Surrogate-model predictions

We ran ML-DFT-r2SCAN on migration of the Y_Si–V_Si pair in SiC in P6_3mc (4H, net charge 0) and found that its migration barrier is 5.16 eV.